Every entry in this file is a machine-learned estimate of what the listed functional would return, not a calculated or measured result. Some random noise has been added.

The table lists the surrogate DFT-HSE06 cluster binding energy (isolated neutral vacancy and dopants minus the neutral cluster) for a vacancy decorated with two Sb and two In on adjacent substitutional sites in diamond cubic Si (Fd-3m, #227) as 6.17 eV.
This section concerns Bi_{Si}-Ge_{Si} in Si, whose association energy (positive means attraction) for neutral pair from neutral constituents in surrogate DFT-HSE06 is about 0.4 eV.
In surrogate DFT-HSE06, the incremental binding energy (separate cluster and interstitial minus the combined complex, all neutral) associated with a dopant-vacancy complex of composition SV in α-Ge with interstitial Co attached is 3.34 eV.
Q: What is the surrogate DFT-HSE06 binding energy (positive if they attract) (between neutral defects) for substitutional H next to substitutional Sr (HSi–SrSi) in Si? A: 3.2 eV.
When interstitial Cr next to interstitial Ta in zinc-blende SiGe (F-43m, an ordered alloy) is treated with surrogate DFT-HSE06, the pair binding energy (energy cost of separating the pair) for neutral defects is 0.8 eV.
Note on Cd at a substitutional site neighboring an interstitial Sc atom in diamond cubic Si: binding energy (positive if they attract) (between neutral defects) with surrogate DFT-HSE06 is about 2.16 eV.
Property: incremental binding energy (separate cluster and interstitial minus the combined complex, all neutral); system: diamond cubic elemental silicon containing an interstitial Fe atom attached to a vacancy decorated with four Ga on adjacent substitutional sites; surrogate DFT-HSE06 value: 1.84 eV.
